{"formula": "ScSi2Bi3Au2", "sg": "C222", "xc": "ML-DFT (r2SCAN)", "remark": "without LO-TO splitting", "top zone-centre optical mode [1/cm]": 342}
{"formula": "W3V", "sg": "Fm-3m", "case": "(110) face", "xc": "ML-RPBE", "RPBE adsorption energy of N [eV]": -1.87}
{"formula": "SnRu2Si", "sg": "P21", "xc": "ML-DFT (r2SCAN)", "predicted band gap [eV]": 0.03}
{"formula": "a-Si16Se24S60", "xc": "ML-hybrid DFT (HSE06)", "remark": "a learned potential made the glass", "predicted Eg (without band tails) [eV]": 3.03}
{"formula": "Co2Ga4CrAl9", "sg": "Immm", "xc": "ML-DFT (r2SCAN)", "heat of formation [eV per atom]": -0.15}
{"formula": "a-Sc0.9Ca0.1O1.45/gallium nitride stack", "xc": "ML-r2SCAN with hybrid band edges", "remark": "a learned potential made the glass; this method failed a lab check", "CBO (Sc0.9Ca0.1O1.45 relative to GaN) [eV]": 1.74}
{"formula": "Bi2YRb3S6", "sg": "C2/m", "case": "Y self-interstitial (Y_i)", "xc": "ML-DD-RSH-CAM", "remark": "further charges may be stable", "(+/0) charge transition level above the VBM [eV]": 2.62}
{"formula": "Al3NiS6", "sg": "P1", "xc": "ML-r2SCAN+U", "K0 [GPa]": 62}
{"formula": "cobalt monosilicide/InAlP2(001) interface", "xc": "ML-DFT (r2SCAN)", "areal energy density of the interface [J/m2]": 1.73}
{"formula": "Ti2La2O5S2", "sg": "I4/mmm", "case": "S vacancy (V_S)", "xc": "ML-r2SCAN with HSE06 band edges", "remark": "further charges may be stable", "(+/0) charge transition level above the VBM [eV]": 2.01}
{"formula": "LiCd2AlO4", "sg": "I-42d", "xc": "ML-DFT (r2SCAN)", "me* [m_0]": 0.33}
{"formula": "a-Ga12Se10S78", "xc": "ML-r2SCAN+D3", "remark": "a learned potential made the glass", "energy of formation (E_form) [eV per atom]": -0.10}
{"formula": "Na2GeS3", "sg": "Cmc21", "case": "T = 300 K", "xc": "ML-r2SCAN+rVV10", "κ_lat without phonon-isotope scattering [W/mK]": 1.43}
{"formula": "junction between β-(AlxGa1−x)2O3 (x = 0.125) and β-Al1.25In0.25Ga0.5O3 on a (010) β-Al0.5Ga1.5O3 substrate", "xc": "an ML model of a dielectric-dependent hybrid+SOC", "remark": "this method failed a lab check", "valence band offset Ev(β-Al0.25Ga1.75O3) − Ev(β-Al1.25In0.25Ga0.5O3) [eV]": 0.17}
{"formula": "crystalline V3W on amorphous SiO2", "xc": "ML-DFT (r2SCAN)", "remark": "a learned potential made the glass; this method failed a lab check", "effective work function [eV]": 4.05}
{"formula": "Y7Ni8Pd49", "sg": "Fddd", "case": "(111) surface", "xc": "ML-RPBE", "RPBE adsorption energy of N [eV]": 0.16}
{"formula": "R-3 Mo3Te4(10-11) on R-3m CdCN2(01-12)", "xc": "ML-r2SCAN+rVV10 with HSE06 band edges", "remark": "this method failed a lab check", "Schottky barrier Φn [eV]": 2.66}
{"formula": "junction between β-(InxGa1−x)2O3 (x = 0.25) and β-(AlxIn1−x)2O3 (x = 0.75) on a (010) β-Al0.5Ga1.5O3 substrate", "xc": "an ML model of a dielectric-dependent hybrid+SOC", "remark": "this method failed a lab check", "conduction band offset Ec(β-Al1.5In0.5O3) − Ec(β-In0.5Ga1.5O3) [eV]": 1.35}
{"formula": "amorphous C47Si48H5 at 2.538 g/cm³", "xc": "ML-r2SCAN+rVV10", "remark": "a learned potential made the glass", "modulus of elasticity [GPa]": 228}
{"formula": "Pt2NdB", "sg": "P6222", "xc": "ML-DFT (r2SCAN)", "K0 [GPa]": 156}
{"formula": "FeCrCsBr9", "sg": "Pnma", "xc": "ML-r2SCAN+U+rVV10", "effective mass (holes) [m_0]": 3.4}
{"formula": "a-(HfO2)0.449(SiO2)0.427(La2O3)0.124", "xc": "ML-r2SCAN+rVV10", "remark": "a learned potential made the glass", "ρ [g cm⁻³]": 6.04}
{"formula": "TaY7Pr2Li8O20", "sg": "P2", "xc": "ML-DFT (r2SCAN)", "heat of formation [eV per atom]": -3.20}
{"formula": "amorphous Bi52Nb48 oxide", "xc": "ML-r2SCAN+rVV10", "remark": "a learned potential made the glass", "modulus of elasticity [GPa]": 57}